ML-DFT-HSE06 predicts that orthorhombic In2F3 (C2221) has an electronic part of the relative permittivity (εel) of 4.6.

ML-r2SCAN+rVV10 with HSE06 band edges gives the trigonal PtSe2(0001)/tetragonal NiF2(101) interface (remark: this method failed a lab check) a barrier height ΦBn of 2.6 eV.

ML-r2SCAN+rVV10 with HSE06 band edges predicts that the monoclinic Y2SiO5(11-1)/BaNiGe(001) (Pnma) interface has a hole barrier from the film into the substrate of -4.2 eV.

ML-r2SCAN with HSE06's shift gives amorphous Ge42As25Se33 (remark: a learned potential made the glass; this method failed a lab check) a predicted Tauc gap energy ET of 0.7 eV.

ML-r2SCAN+rVV10 gives monoclinic AgAuF5 (C2/c) an effective mass (holes) of 1.8 m_0.

ML-DFT-HSE06 gives monoclinic MgZrAs2Se6 (Pc) an electronic part of the relative permittivity (εel) of 9.

ML-r2SCAN+rVV10 gives amorphous Ge40As15Te32Se13 (remark: a learned potential made the glass) a mass density (ρ) of 5.2 g/cm3.

ML-DFT-r2SCAN gives tetragonal Mo2PtRh5 (I4/mmm) a Drude plasma frequency of 5.5 eV.